Machine-learning estimates for possibly hypothetical materials (not calculations):

ML-r²SCAN with HSE06 band edges run on YGe/AlGaN2 (10-10) interface (remark: this method failed a lab check) finished: E_c − E_F at the interface = 1.79 eV
ML-r²SCAN+rVV10 run on L12 ThIn3 (1 1 0) surface finished: electron work function = 3.97 eV
ML-r²SCAN+D3 run on amorphous As47Ge53 (remark: a learned potential made the glass) finished: E_form = -0.07 eV per atom
ML-r²SCAN run on intermetallic Mg2Nb3PdPt22 (P4/mmm) finished: Drude plasma frequency = 3.38 eV
ML-r²SCAN run on intermetallic Ti2Nb6Rh3W (Pm) finished: elastic shear modulus = 79 GPa
ML-r²SCAN run on HfTaC2 (hafnium tantalum carbide) (P4/mmm) finished: mean linear CTE at 300 K = 5.7 ×10⁻⁶ K⁻¹
ML-r²SCAN+rVV10 run on PtTeSe (2L) (remark: this method failed a lab check) finished: work of separation = 0.387 J m-2
ML-r²SCAN+rVV10 run on LaTaO4 (100) with a MoSe2 (0001) overlayer (remark: this method failed a lab check) finished: work of separation = 0.40 J m-2
ML-HSE06 with spin-orbit coupling where it matters, averaged at 300 K, over all directions run on Li2CeS3 (lithium cerium sulfide) (C2/c) finished: direction-averaged hole mass from HSE06 = 1.46 mₑ
ML-r²SCAN+U and HSE06 run on SrCoP2O7 (P-1) finished: ε_inf = 2.79
ML-r²SCAN run on RbMgRhF6 (rubidium magnesium rhodium fluoride) (Imma) finished: elastic shear modulus = 29.7 GPa
ML-r²SCAN run on TiRh3/AlN (000-1) interface finished: γ_int = 1.97 J m-2
ML-r²SCAN and r²SCAN+rVV10 run on Mg2CdSe3 (C2/m) finished: ε_inf = 6.97
ML-r²SCAN+rVV10 with HSE06 band edges run on Zr(0001) on TiO2-ended BaTiO3(001) (cubic perovskite structure) finished: E_c − E_F at the interface = -0.06 eV
ML-r²SCAN run on non-crystalline Si19.6Y9.5Sr4.4Ti2.9O63.6 (remark: a learned potential made the glass) finished: predicted E_g including tail states = 3.54 eV
ML-r²SCAN+rVV10 run on LiBH4·H2O (P21/c) finished: bulk modulus B_0 = 14.6 GPa